These calculated values have been blurred a little, so none is exact.

Approximate HSE06 metastable transition level above valence band (0/-1) for As on Si's site next to Ga on Si's site in α-quartz SiO2 (P3221): about 5.62 eV.
In the case of monolayer α-In2Se3 (octahedral In down) on V(110) (remark: the sheet didn't stay whole), the unrelaxed work of separation from approximate r²SCAN+rVV10 is about 5.55 J/m².
According to approximate HSE06, the metastable transition level below conduction band (-2/-3) for the La_Zr-Ga_Hf complex in ZrHfO4 (Pc, No. 7, alloy with ordered site occupancy) equals about 0.2 eV.
Density functional theory with approximate HSE06 puts the transition level above valence band (-1/-2) for Be on Si's site next to Be on Si's site in 4H-SiC (P63mc) (remark: Be_Si–Be_Si can rearrange into a lower defect) at 1.0 eV.
The entry for a vertical PtSeTe/PdSe2 heterostructure of monolayers (remark: this method failed a lab check: barrier for holes) records the approximate r²SCAN+rVV10 with HSE06 band edges hole barrier from the lower sheet into the upper as -1.86 eV.
Q: What is the approximate HSE06 transition level below conduction band (0/-1) for Cl on O's site next to La on Zr's site in monoclinic ZrO2 (P21/c)? A: -0.02 eV.
Method: approximate HSE06; property: migration barrier (in all three dimensions); structure: interstitial vanadium diffusion in MgO (2+ charge state, unpaired electrons: 3) (remark: In r2SCAN a form with the displaced host atom further from the guest, or the host further rearranged, lies up to 0.2 eV below the lowest compact form); value: 1.57 eV.
For reference, the approximate r2SCAN upper bound on the migration barrier (within the (0 1 0) plane) for interstitial W diffusion in ZrHfO4 (Pc, No. 7, ordered ferroelectric, 6+ charge state) (remark: r2SCAN's barrier changed by -1.08 eV from the smaller supercell to the larger, so it may not be converged in the cell's size; In r2SCAN a form with the displaced host atom further from the guest, or the host further rearranged, lies up to 0.8 eV below the lowest compact form; The r2SCAN search in 96 sites also met a path whose top is at only about 2.0 eV) is 2.84 eV.
The value we adopt for the approximate r²SCAN (VASP, relaxed) shift of the electron barrier of Sb for Si in plane 1 (site 2, with 2 Ge and 2 Si as neighbours) at a contact of amorphous Ti0.50(Si,Ge)0.50 on Si0.5Ge0.5, sample 11 is about -0.5 eV.
